Formula  Space group  Theory  Intraband plasma frequency [eV]
LaMg2Ga2  P4/mmm  ML-DFT (r2SCAN)  4.21